* Y2MgZn2 (P4/mbm), Zn migration by the interstitial mechanism, path: the easiest: ML-r2SCAN on a learned potential's paths migration barrier 0.39 eV
* AgAlTe2(110) (I-42d) with a Na(110) (Im-3m) overlayer: ML-r2SCAN+rVV10 with HSE06 band edges (remark: this method failed a lab check) electron barrier 0.67 eV
* Ba6Zr3ZnNi2S15 (Amm2): ML-r2SCAN+rVV10 formation energy -1.89 eV/atom
* SnCa2Te4 (Ama2): ML-DFT-HSE06 predicted band gap 1.42 eV
* Cd2HgTe3 (Fdd2): ML-DD-RSH-CAM with spin-orbit coupling predicted band gap 1.01 eV
* Ce4SrBa2RaAs8 (C2/m): ML-DFT-r2SCAN (remark: without LO-TO splitting) highest zone-center phonon frequency 200 cm-1
* Au3Pt2Ni40Zr15(100) (C2/c): ML-DFT-r2SCAN surface energy 2.16 J/m2
* CdCu2SiTeSe3 (Cm), Zn dopant on a Cd site: ML-r2SCAN with HSE06 band edges (remark: further charges may be stable) transition level above valence band (0/-1) 1.62 eV
* a-ZrO2 with a crystalline Cu3Ta metal gate: ML-DFT-r2SCAN (remark: a learned potential made the glass) unrelaxed work of separation 2.76 J/m²
* La2Hf2O7(110) (Fd-3m) with a Bi(01-12) (R-3m) overlayer: ML-r2SCAN+rVV10 with HSE06 band edges (remark: this method failed a lab check) electron barrier 2.83 eV
* Au2Rh2In4RaSe11 (P2_1): ML-r2SCAN and HSE06 static dielectric constant 14.6
* amorphous InLiGeTe (atomic ratio In:Li:Ge:Te = 9:4:20:67): ML-r2SCAN with HSE06's shift (remark: a learned potential made the glass; this method failed a lab check) predicted Tauc gap 0.61 eV
* lithium niobite (R3m), N dopant on an O site: ML-r2SCAN with HSE06 band edges (remark: further charges may be stable) transition level above valence band (0/-1) 0.08 eV
* Sn2CuTl3Ba2S8 (I-42m): ML-DFT-HSE06 predicted band gap 2.06 eV
* TiAl3(112) (I4/mmm) deposited on La2O2Te(101) (I4/mmm): ML-r2SCAN+rVV10 (remark: this method failed a lab check) work of separation 0.84 J/m²
* Y27PN26 (Fm-3m): ML-DFT-r2SCAN predicted band gap 0.37 eV